Surrogate-model predictions

Crystal	Space group	System	Method	Remark	Result
monoclinic HfO2	-	-1 state of B on interstitial sites	ML-estimated r2SCAN	-	activation energy for migration 1.8 eV
alpha-Al2O3	R-3c	Ti at an Al site beside an In_Al substitution	ML-predicted HSE06	-	binding energy (positive if they attract) (In_Al(0) + Ti_Al(-1) → In_Al–Ti_Al(-1)) 0.2 eV
cubic BN	-	K on B's site next to Sb on B's site	ML-predicted HSE06	shallow levels aren't counted	transition level below conduction band (+2/+1) 4.72 eV
zinc-blende AlAs	-	C on As's site next to Na on Al's site	estimated HSE06	-	complex binding energy with E_F at the valence band's top 0.5 eV
InGaZnO4	P2/m	Se on O's site next to Sr on In's site, an ordered alloy	ML-predicted HSE06	-	charge-conserving binding energy for Se_O(+1) + Sr_In(-1) → Se_O–Sr_In(0) 0.57 eV
wurtzite GaN	-	Mg on Ga's site next to Y on Ga's site	ML-estimated HSE06	-	binding energy in the neutral charge state 0.08 eV
quartz (SiO2)	P3221	F_O-Li_i complex	ML-HSE06	-	binding energy (positive if they attract) (Fermi level at mid-gap) -0.82 eV
diamond	-	Co_i-H_i pair	ML-HSE06	shallow levels aren't counted	+1/0 transition level relative to the CBM (downward) 3.32 eV
wurtzite AlN	-	Co_int with charge +2	ML-r2SCAN	-	migration energy 1.57 eV
Ga2O3	C2/m	Au migration by the interstitial mechanism, β-phase, charge +3	ML-r2SCAN	-	diffusion barrier 1.11 eV
molybdenite (MoS2)	P63/mmc	Nb_Mo-Ta_Mo pair	ML-HSE06	shallow levels aren't counted	-1/-2 thermodynamic level (from VBM) 0.36 eV
sinoite (Si2N2O)	-	boron replacing a silicon atom next to substitutional yttrium on the silicon sublattice	estimated HSE06	-	binding energy of the -2 complex -0.36 eV
SiC	P63mc	Mg migration by the vacancy mechanism, 4H, on C's site, paired with a vacancy of C, charge -4	ML-estimated r2SCAN	-	activation energy for migration 4.13 eV
Hf0.5Zr0.5O2 in hafnia's polar orthorhombic form, with Hf and Zr in alternate (001) planes	-	N substituting for O with the C interstitial as its nearest neighbour	ML-estimated HSE06	shallow levels aren't counted	transition level above valence band (+7/+3) 0.97 eV
ZnTe	-	Nb(Zn) diffusing via V(Zn) in the +1 charge state, zinc-blende	ML-r2SCAN	-	activation energy for migration 1.57 eV
monoclinic ZrO2	P21/c	Fe on Zr's site next to W on Zr's site	ML-predicted HSE06	shallow levels aren't counted	-2/-3 charge-state transition energy above the VBM 5.13 eV